Estimates for ideal, clean interfaces

* C2/m tantalum diantimonide (10-1) grown on I41md tantalum phosphide (001): ML-predicted r2SCAN+rVV10 W_sep 2.67 J/m^2
* Pm-3m barium stannate (100) grown on P212121 germanium difluoride (011): ML-predicted r2SCAN+rVV10 W_sep 1.15 J/m^2
* TiN(001) on PbWO4(001) (scheelite structure): ML-predicted r2SCAN+rVV10 (remark: this method failed a lab check: a work of adhesion's change between two substrates) W_sep 1.22 J/m^2
* P63/mmc Mg(0001) on F-43m ZnSe(111)A: ML-predicted r2SCAN+rVV10 (remark: this method failed a lab check: work of separation) W_sep 0.8 J/m^2
* Im-3m tantalum (111) grown on Fd-3m LaPt2 (100): ML-predicted r2SCAN+rVV10 W_sep 3.85 J/m^2
* R3m GeTe(11-20) on C2/m BaBiO3(010): ML-predicted r2SCAN+rVV10 W_sep 1.28 J/m^2
* I4/mmm Na4OI2 (001) grown on P4/nmm strontium hydride chloride (001): ML-predicted r2SCAN+rVV10 W_sep 0.17 J/m^2
* Fm-3m PtSn2(110) on I-42m V3S(100): ML-predicted r2SCAN+rVV10 W_sep 2.31 J/m^2